Si_Ga in monoclinic ordered AgGaSe0.5S1.5 (space group C2) was studied in ML-HSE (remark: further charges may be stable), where its transition level ε(1+/0) measured from the VBM equals 2.0 eV.
Within ML-r2SCAN with HSE06 band edges, H_O in rhombohedral calcium zinc platinum oxide (Ca3ZnPtO6) (space group R-3c) (remark: further charges may be stable) is found to have a transition level ε(1+/0) measured from the VBM of 2.1 eV.
Ba_Au in triclinic Au4La2Na3Rb3S7 (space group P-1) was studied in ML-DD-RSH-CAM (remark: further charges may be stable), where its transition level ε(1+/0) measured from the VBM equals 2.7 eV.
Within ML-HSE, As_Na in hexagonal sodium strontium arsenide (NaSrAs) (space group P-62m) (remark: further charges may be stable) is found to have a transition level ε(1+/0) measured from the VBM of 0.7 eV.
Within ML-r2SCAN with HSE06 band edges, Zr_Lu in tetragonal lutetium orthotantalate (space group I41/a) (remark: further charges may be stable) is found to have a transition level ε(1+/0) measured from the VBM of 5.1 eV.
Hg on Mg's site in AgMg2InSe4 (space group I-42m) was studied in ML-HSE (remark: further charges may be stable), where its transition level ε(1+/0) measured from the VBM equals 0.0 eV.
Within ML-r2SCAN with HSE06 band edges, Cl_Te in cubic Nb3Sb2Te5 (space group I-43m) (remark: further charges may be stable) is found to have a transition level ε(1+/0) measured from the VBM of 1.1 eV.
Vac_Zn in tetragonal Ga2ZnSiP4 (space group I-42m) was studied in ML-HSE (remark: further charges may be stable), where its transition level ε(1+/0) measured from the VBM equals 0.4 eV.
Vac_S in orthorhombic manganese tin sulfide (MnSnS3) (space group Pnma) was studied in ML-r2SCAN+rVV10 with HSE06 band edges (remark: further charges may be stable), where its transition level ε(1+/0) measured from the VBM equals 0.5 eV.
Within ML-HSE, F_O in rhombohedral Sr2OCN2 (space group R-3m) (remark: further charges may be stable) is found to have a transition level ε(1+/0) measured from the VBM of 4.4 eV.
Within ML-r2SCAN with HSE06 band edges, Nb_Sb in orthorhombic ordered Mg2.5Zn0.5Sb2 (space group I212121) (remark: further charges may be stable) is found to have a transition level ε(1+/0) measured from the VBM of 0.2 eV.
Within ML-HSE, F_O in trigonal ordered AgIn0.5Al0.5O2 (space group P-3m1) (remark: further charges may be stable) is found to have a transition level ε(1+/0) measured from the VBM of 2.0 eV.
Ni_Ba in rhombohedral barium scandium oxide (Ba3Sc4O9) (space group R-3m) was studied in ML-HSE (remark: further charges may be stable), where its transition level ε(1+/0) measured from the VBM equals 0.6 eV.
S_Cu in hexagonal Cu6GeMoS8 (space group P63mc) was studied in ML-DD-RSH-CAM (remark: further charges may be stable), where its transition level ε(1+/0) measured from the VBM equals 0.7 eV.
Cd vacancy in Cd2HfO4 (space group Fddd) was studied in ML-HSE (remark: further charges may be stable), where its transition level ε(1+/0) measured from the VBM equals 0.7 eV.
K_Ba in high-temperature barium metagermanate was studied in ML-DD-RSH-CAM (remark: further charges may be stable), where its transition level ε(1+/0) measured from the VBM equals 1.7 eV.